Predictions of a model fitted to DFT for possibly hypothetical materials:

Compound & Theory & Remark & Young's modulus [GPa] \\
\hline
Si₃₈C₅₁O₇H₄ glass (density 2.458 g/cm³) & ML-r2SCAN+rVV10 & a learned potential made the glass & 202 \\
67.1TiO₂·14.1Ga₂O₃·15.3HfO₂·3.5Nb₂O₅ glass & ML-r2SCAN+rVV10 & a learned potential made the glass & 122 \\
(Y₂O₃)₀.₇₇₃(HfO₂)₀.₁₈₂(Bi₂O₃)₀.₀₄₅ glass & ML-r2SCAN+rVV10 & a learned potential made the glass & 112 \\
amorphous Hf80Zr20 oxide & ML-r2SCAN+rVV10 & a learned potential made the glass & 149 \\
amorphous Zn48W40As12 oxide & ML-r2SCAN+rVV10 & a learned potential made the glass & 50 \\
Te₀.₈₁Ba₀.₀₉Ge₀.₁O₁.₂₉₆N₀.₄₀₉ glass & ML-r2SCAN+rVV10 & a learned potential made the glass & 44 \\
amorphous Ni64Y36 & ML-DFT-r2SCAN & a learned potential made the glass; the modulus is about 15% above a fully relaxed glass's & 68 \\
In₄₇Sn₁₆Te₃₇ glass & ML-r2SCAN+rVV10 & a learned potential made the glass & 33 \\
amorphous Zr50Se23Te27 & ML-r2SCAN+rVV10 & a learned potential made the glass & 62 \\
Al₀.₉₃B₀.₀₇O₀.₄₀₉N₀.₇₂₇ glass & ML-r2SCAN+rVV10 & a learned potential made the glass & 208 \\
amorphous Ti49Pd40Ca11 & ML-DFT-r2SCAN & a learned potential made the glass; the modulus is about 15% above a fully relaxed glass's & 71 \\
Te₀.₈₂La₀.₁₈O₀.₇₆₄N₀.₇₆₄ glass & ML-r2SCAN+rVV10 & a learned potential made the glass & 41 \\